Estimates from a network trained on simulations.

## PdHg2Na2Br8 (#1)
ML-r²SCAN and r²SCAN+rVV10 results
electronic part of the relative permittivity (εel): 4.09

## Zn2SrTe2O7 (#5)
ML-hybrid DFT (HSE06) results
estimated energy band gap: 4.45 eV

## Co2ZnLa6O12 (#2)
ML-r²SCAN+U results
bulk modulus B0: 131 GPa

## lanthanum orthovanadate (LaVO4) (#141), (101) face, from the bulk band edges
ML-DFT (r2SCAN) results
VBM depth below vacuum: 5.59 eV